Output of a DFT surrogate for possibly hypothetical materials (not calculations).

Calculations on barium vacancy diffusion in Ba$_{5}$Sr$_{5}$Ge$_{2}$O$_{12}$ (C2/m) (ion charge: 2, path: the easiest) with ML-r2SCAN on a learned potential's paths yield a diffusion energy barrier of 1.32 eV.